Rough figures, taken from calculations and perturbed at random.

The approximate r2SCAN result for the segregation energy per defect of the O-doped Ru (10-15) GB (model 2, interstitial site 3) is about -1.9 eV.
With the approximate PBE0 functional, the metastable ε(3+/2+) − E_v for Ga-site Mg complexed with O-site N (Mg_Ga–N_O) in β-Ga2O3 (#12) works out to 1.95 eV.
Within approximate HSE06, the E_mig within the (1 0 -1) plane for Al migration by the vacancy mechanism in TiO2 (I41/amd, anatase, on Ti's site, paired with a vacancy of Ti, charge -5) (remark: The guest and the vacancy have formal charges of one sign, so they may repel, and be kept together only by the definition) comes to 2.4 eV.
The approximate r2SCAN+rVV10 with HSE06 band edges result for the Schottky barrier Φ_p of 1L-Bi2Se3 supported on vanadium nitride (100) (remark: this method failed a lab check: a barrier's change between two contacts, against spectra) is 1.58 eV.
At the approximate HSE06 level, the E_bind (neutral pair from neutral constituents, positive if bound) for In on Ga's site next to Zn on Ga's site in β-Ga2O3 (C2/m) is about 0.34 eV.
Approximate r2SCAN+rVV10 with HSE06 band edges | a tetragonal copper dialuminide (110)/cubic cadmium sulfide (110) stack (remark: this method failed a lab check: a barrier's change between two metals on one substrate) | Schottky barrier Φ_p | 1.9 eV
The predicted segregation energy at the most favourable site for Ti in Au at 750 K, using approximate r2SCAN, is about -0.17 eV.
What does approximate r2SCAN+rVV10 with HSE06 band edges give for the band offset CBM(MgPdF6) − CBM(PtF4) of a rhombohedral MgPdF6(01-12)/orthorhombic platinum tetrafluoride (010) stack? about -0.85 eV.
Density functional theory with approximate r2SCAN with HSE06 band edges puts the Schottky barrier Φ_n for InGaAs2(110) covered by cadmium (remark: this method failed a lab check: a barrier's change between two contacts on one III–V crystal; this method failed a lab check: a barrier's change between two nitrides or other such compounds on Si or Ge) at about 0.71 eV.
With approximate r2SCAN, the ε(0/1−) − E_v for a Si vacancy complexed with a Li interstitial defect (V_Si–Li_i) in α-quartz SiO2 (remark: the host may rearrange around v_Si–Li_i(0); the host may rearrange around v_Si–Li_i(-1)) is about 1.55 eV.
Q: What is the approximate r2SCAN upper limit on E_mig for 3D diffusion for Hf diffusing interstitially in Al2O3 (#12, θ-phase, q = +2) (remark: r2SCAN's barrier changed by +0.30 eV from the smaller supercell to the larger, so it may not be converged in the cell's size)? A: 2.8 eV.
Evaluating the E_bind ((C_O–Ca_Al)^3- from C_O^2- + Ca_Al^1-, positive if bound) for O-site C complexed with Al-site Ca (C_O–Ca_Al) in corundum (Al2O3) (remark: C_O–Ca_Al(-3) has rearranged away from the named sites) with approximate HSE06 gives -0.17 eV.
Next is the O self-interstitial complexed with the O self-interstitial (O_i–O_i) in cubic Y2O3, where approximate r2SCAN puts the metastable ε(1−/2−) − E_v at about 0.71 eV.
For reference, the approximate HSE06 E_c − ε(1−/2−) for Al on a lattice site complexed with a H interstitial defect (Al_C–H_i) in C (#227) is 1.08 eV.
With the approximate r2SCAN (VASP, relaxed) functional, the Φ_Bn shift for Ga for Ge in plane 2 (site 4, with 1 Ti, 3 Ge and 1 Si as neighbours) at a contact of amorphous Ti0.33(Si,Ge)0.67 on Si0.5Ge0.5, sample 4 works out to about 0.29 eV.
The band offset VBM(AlGa3N4) − VBM(Sb2Te3) obtained with approximate r2SCAN+rVV10 with HSE06 band edges for a monoclinic AlGa3N4(010) [wurtzite (11-20)]/rhombohedral antimony telluride (0001) stack is about -1.2 eV.
Approximate r2SCAN lowest energy found at a separation of 4.57 Å relative to the nearest-neighbor pair (charge state +3) for Ti-site Nb complexed with an O vacancy (Nb_Ti–V_O) in rutile (TiO2) (remark: sensitive to the host's soft mode; Nb_Ti–v_O(+3) may not be converged): about -0.40 eV.
